Predictions of a model fitted to DFT (not first-principles results).

Sc2AlN3 (C2/c)
functional: ML-DFT (r2SCAN)
total (electronic + ionic) dielectric constant: 39.7

trigonal Mg₂Sn₃Se₈ (#159)
functional: ML-r2SCANh
total (electronic + ionic) dielectric constant: 13.1

BaAu2SiSe4 (I-42d)
functional: ML-r2SCAN and r2SCAN+rVV10
total (electronic + ionic) dielectric constant: 12.4

orthorhombic NaLa₄AuO₈ (#65)
functional: ML-DFT (r2SCAN)
total (electronic + ionic) dielectric constant: 18.6

BCrN2 (R-3m)
functional: ML-r2SCAN and HSE06
total (electronic + ionic) dielectric constant: 12.9

Sr4As2Te (I-42d)
functional: ML-DFT (r2SCAN)
total (electronic + ionic) dielectric constant: 17.3

monoclinic Sb₂Si (#5)
functional: ML-r2SCAN and r2SCAN+rVV10
total (electronic + ionic) dielectric constant: 15.7

Ni7Ga2O10 (Cm)
functional: ML-r2SCAN+U and HSE06
total (electronic + ionic) dielectric constant: 10.9

monoclinic La₂NiGeO₆ (#12)
functional: ML-r2SCAN+U, with HSE06's ε∞
total (electronic + ionic) dielectric constant: 21.8

triclinic Na₃MnFe₅GeO₁₂ (#2)
functional: ML-r2SCAN+U, with HSE06's ε∞
total (electronic + ionic) dielectric constant: 14.4

monoclinic Ca₂TiSe₄ (#11)
functional: ML-r2SCAN and r2SCAN+rVV10
total (electronic + ionic) dielectric constant: 12.6

trigonal Mo₂TeSe₃ (#156)
functional: ML-r2SCAN and r2SCAN+rVV10
total (electronic + ionic) dielectric constant: 14.3

monoclinic MgZnTaN₃ (#9)
functional: ML-hybrid DFT (HSE06)
total (electronic + ionic) dielectric constant: 10.2

monoclinic strontium aluminum tantalate (#9)
functional: ML-DFT (r2SCAN)
total (electronic + ionic) dielectric constant: 24.9

rhombohedral NdZnAsO (#166)
functional: ML-DFT (r2SCAN)
total (electronic + ionic) dielectric constant: 18.7

orthorhombic MgHg₂Te₃ (#36)
functional: ML-r2SCAN and r2SCAN+rVV10
total (electronic + ionic) dielectric constant: 14.2